## rocksaline MgMoN2(10-10)/InSe(0001) [P63/mmc] interface
ML-r²SCAN+rVV10 results
remark: this method failed a lab check
interfacial work of separation: 0.51 J m⁻²

## Fm-3m SrF2(110) on P63mc GaN(11-20)
ML-r²SCAN+rVV10 results
remark: this method failed a lab check
interfacial work of separation: 0.77 J m⁻²

## trigonal La2O3(0001)/fcc Cu(100) interface, lattice match 2
ML-r²SCAN+rVV10 results
remark: this method failed a lab check
interfacial work of separation: 1.19 J m⁻²

## hexagonal LaGa2(0001)/monoclinic MgMoO4(110) interface
ML-r²SCAN+rVV10 results
remark: this method failed a lab check
interfacial work of separation: 1.72 J m⁻²